Approximate values from a learned model for possibly hypothetical materials (not calculations):

monoclinic CaYMnTiO6 (Pc); ML-r2SCAN+U; distance to the next conduction band of its spin: 0.10 eV
YPd4Rh8 (I4/mmm); ML-r²SCAN; mean interband ε2 from 800 to 2500 nm: 79.6
trigonal tungsten sulfoselenide (P-3m1), substitutional Ta on the W site (Ta_W), at the defect's most favorable μ limit; ML-r2SCAN+rVV10 with HSE06 band edges (remark: further charges may be stable); formation energy with Fermi level at valence band top (charge 0): 0.15 eV
RbNa7Fe2O6 (C2/m), (001) surface; ML-r2SCAN+U; filled surface states above valence top: 0.156 eV